Rough figures, taken from calculations and perturbed at random

According to approximate r2SCAN, Au on interstitial sites carrying total charge -1 in BN in P63/mmc (hexagonal) has a long-range migration barrier (within the (0 0 1) plane) of 0.34 eV.